Output of a DFT surrogate for real and hypothetical materials.

## PbSe2F10 (C2/c), interstitial F
ML-HSE results
remark: further charges may be stable
(+/0) defect level above the top of the valence band: 1.64 eV

## CsLaNb2O7 (P4/mmm), interstitial Cs
ML-HSE results
remark: further charges may be stable
(+/0) defect level above the top of the valence band: 3.29 eV

## orthorhombic K<sub>2</sub>AgSbSe<sub>4</sub> (Pnn2), Se interstitial
ML-r²SCAN+rVV10 with HSE06 band edges results
remark: further charges may be stable
(+/0) defect level above the top of the valence band: 0.20 eV

## perovskite CaHfS<sub>3</sub>, substitutional F on the S site
ML-HSE results
remark: further charges may be stable
(+/0) defect level above the top of the valence band: 2.39 eV

## InAgBi2Se2S3 (C2/c), interstitial In
ML-HSE results
remark: further charges may be stable
(+/0) defect level above the top of the valence band: 1.16 eV

## orthorhombic MgZn<sub>2</sub>O<sub>3</sub> (Imm2), substitutional C on the O site
ML-HSE results
remark: further charges may be stable
(+/0) defect level above the top of the valence band: 1.44 eV

## monoclinic NbSeCl<sub>3</sub> (P2/c), substitutional O on the Cl site
ML-HSE results
remark: further charges may be stable
(+/0) defect level above the top of the valence band: 0.20 eV

## trigonal Ag<sub>2</sub>AlScO<sub>4</sub> (P-3m1), substitutional Sn on the Al site
ML-HSE results
remark: further charges may be stable
(+/0) defect level above the top of the valence band: 2.68 eV

## trigonal NaLi<sub>2</sub>YAs<sub>2</sub> (P-3m1), missing As atom
ML-DD-RSH-CAM results
remark: further charges may be stable
(+/0) defect level above the top of the valence band: 0.90 eV

## cubic Er<sub>2</sub>MgS<sub>4</sub> (Fd-3m), missing S atom
ML-r²SCAN+rVV10 with HSE06 band edges results
remark: further charges may be stable; 4f levels left out
(+/0) defect level above the top of the valence band: 2.57 eV

## tetragonal CaIn<sub>3</sub>Ga<sub>3</sub>P<sub>6</sub> (I-42m), P interstitial
ML-r²SCAN with HSE06 band edges results
remark: further charges may be stable
(+/0) defect level above the top of the valence band: 0.43 eV

## triclinic Hf<sub>2</sub>Cd<sub>6</sub>Sn<sub>3</sub>PtO<sub>18</sub> (P-1), missing O atom
ML-HSE results
remark: further charges may be stable
(+/0) defect level above the top of the valence band: 2.04 eV

## monoclinic Zn<sub>3</sub>O(SO<sub>4</sub>)<sub>2</sub> (P2<sub>1</sub>/m), substitutional Te on the O site
ML-r²SCAN with HSE06 band edges results
remark: further charges may be stable
(+/0) defect level above the top of the valence band: 1.82 eV

## orthorhombic Pr<sub>2</sub>O<sub>2</sub>S (Pnnm), missing S atom
ML-HSE results
remark: further charges may be stable; 4f levels left out
(+/0) defect level above the top of the valence band: 2.92 eV

## tetragonal Sr<sub>4</sub>SbAsO (I4mm), substitutional C on the O site
ML-r²SCAN+rVV10 with HSE06 band edges results
remark: further charges may be stable
(+/0) defect level above the top of the valence band: 0.43 eV

## ZnS (R3m), Zr on Zn's site
ML-DD-RSH-CAM results
remark: further charges may be stable
(+/0) defect level above the top of the valence band: 3.52 eV